Crystal; Symmetry; Functional; Result
thallium barium fluoride Tl5BaF8; I-4; ML-r2SCAN shifted to the HSE06 gap; absorption threshold for vertical transitions at α = 1 μm⁻¹ 2.85 eV
lanthanum(III) phosphate; Cmcm; ML-r2SCAN with spin–orbit coupling; spin-splitting energy ΔE (VB) 0.00 meV